Crystal  Space group  Case  Theory  Remark  Result
cubic Tb4PtO12  Im-3m, cubic  -  ML-r²SCAN, quasi-harmonic to first order  -  mean linear thermal expansion coefficient at room temperature from r2SCAN 7.4 ppm/°C
tetragonal TiScN2  P4/mmm, tetragonal  (001) surface plane  ML-DFT-r2SCAN  -  surface energy 1.48 J/m2
Sn-ended orthorhombic perovskite-structured SrSnO3(010)/Sn(100) interface  -  -  ML-r²SCAN+rVV10  this method failed a lab check  work of interfacial separation per unit area 1.05 J/m2
triclinic MnAl2SeTe3  P1, triclinic  -  ML-DFT-r2SCAN  without LO-TO splitting  highest phonon wavenumber at q = 0 (without LO–TO splitting) 344 cm-1
tetragonal CaTl  I4/mmm, tetragonal  (001) surface plane  ML-r²SCAN+rVV10  -  electron work function 3.25 eV
hexagonal HoMoTa4  P6/mmm, hexagonal  (20-23) surface plane  ML-DFT-r2SCAN  -  electron work function 3.62 eV
cubic Ba2ScAsO6  Fm-3m, cubic  -  ML-DFT-HSE06  -  estimated electronic band gap 4.71 eV
triclinic Li7PaO6  P1, triclinic  -  ML-DFT-HSE06  -  E_form -2.41 eV/atom
Al2O3(11−20) (corundum type)/Cd(0001) interface  -  -  ML-r²SCAN+rVV10 with HSE06 band edges  -  Schottky barrier Φ_n 2.55 eV
monoclinic CaGeS2  Pm, monoclinic  T = 300 K  ML-DFT-r2SCAN  -  lattice thermal conductivity κ_l in the absence of isotopic disorder 4.2 W/(m·K)
orthorhombic CeIrH  Cmce, orthorhombic  -  ML-DFT-r2SCAN  -  K_0 105 GPa
KTP-type KSnO(AsO4)  -  -  ML-DFT-r2SCAN  -  shear modulus μ 40.4 GPa
Cmc21 SrBi2Ta2O9(100) on R-3c Al2O3(01-12)  -  -  ML-r²SCAN+rVV10 with HSE06 band edges  -  band offset VBM(film) − VBM(substrate) 0.64 eV
monolayer Sb2Te3 on Ru(11-20)  -  -  ML-r²SCAN+rVV10 with HSE06 band edges  this method failed a lab check  Schottky barrier Φ_n -0.09 eV
tetragonal GePbCuHgPt4  I-4, tetragonal  -  ML-r²SCAN+rVV10  -  shear modulus μ 34.4 GPa
monoclinic Zr20Ir3Pd  P21, monoclinic  -  ML-DFT-r2SCAN  -  K_0 110 GPa
orthorhombic PtGeS2  Pmc21, orthorhombic  (110) surface plane  ML-DFT-r2SCAN  -  surface energy 0.43 J/m2
SiC  P63mc  Cu on Si's site, in the growth that favours it most  ML-r²SCAN with HSE06 band edges  further charges may be stable  formation energy with the Fermi level at midgap 4.68 eV
AcF3  P63/m  (12-31) surface  ML-r²SCAN+rVV10  -  surface energy 0.72 J/m2
triclinic TcAs2ClO8  P-1, triclinic  -  ML-DFT-r2SCAN  -  m_h* 9.1 m_0
orthorhombic Mg5Sn2As6  Pbam, orthorhombic  interstitial As (As_i) diffusion, path: the easiest  ML-r²SCAN+rVV10 on a learned potential's paths  -  migration barrier 0.63 eV
a-S-Sb-As-Se (27 at.% Sb, 19 at.% As and 8 at.% Se, balance S)  -  -  ML-r²SCAN+D3  a learned potential made the glass  estimated band gap E_g excluding band-tail states 1.73 eV
B2SbP  P-4m2  temperature: 300  ML-r²SCAN+rVV10  -  lattice contribution to the thermal conductivity at room temperature (directional average, single isotope per element, r2SCAN + BTE) 252 W/(m·K)
K2LaSi2F13  C2/c  at 300 K  ML-DFT-r2SCAN  -  lattice thermal conductivity κ_l in the absence of isotopic disorder 1.06 W/(m·K)
a-Se-Ge-S-Sb (29 at.% Ge, 17 at.% S and 8 at.% Sb, balance Se)  -  -  ML-r²SCAN+D3  a learned potential made the glass  E_form -0.20 eV/atom
FeRh(110)/La2Zr2O7(110)  -  -  ML-r²SCAN+rVV10 with HSE06 band edges  this method failed a lab check  Schottky barrier Φ_n 2.10 eV
AgC5O3NH4Te  C2  -  ML-r²SCAN+rVV10  without LO-TO splitting  highest phonon wavenumber at q = 0 (without LO–TO splitting) 3399 cm-1
monoclinic K2TiOSe2  C2/m, monoclinic  -  ML-DFT-HSE06  -  E_form -1.79 eV/atom
In0.75Al0.0625Ga0.1875P/AlGaAs (Al fraction 0.25) interface, coherently strained to (110)-oriented InP  -  -  ML-HSE06+SOC  this method failed a lab check  band offset CBM(second layer) − CBM(first layer) -0.09 eV
KN3(100) on GaP(111)B  -  -  ML-r²SCAN+rVV10 with HSE06 band edges  -  band offset VBM(film) − VBM(substrate) -2.11 eV
tetragonal ErAlSi  I41md, tetragonal  (001) surface plane  ML-DFT-r2SCAN  -  surface energy 1.34 J/m2
amorphous Sr53As40Y7 oxide  -  -  an ML model of a learned potential  -  mass density 4.29 g/cc